ML-r²SCAN+rVV10 with HSE06 band edges predicts that Fm-3m TiN(100) on Cmc21 Ag5SbS4(110) (remark: this method failed a lab check) has an n-type Schottky barrier height of 0.1 eV.
ML-r²SCAN+rVV10 predicts that amorphous Nb0.82In0.18O2.32 (remark: a learned potential made the glass) has a modulus of elasticity of 71 GPa.
ML-r²SCAN predicts that In-doped Al at 750 K has a grain boundary segregation free energy of -0.5 eV.
ML-r²SCAN+rVV10 gives 1L-WSSe (S side down)/Mg(10-10) a work of separation without relaxation of 0.6 J m⁻².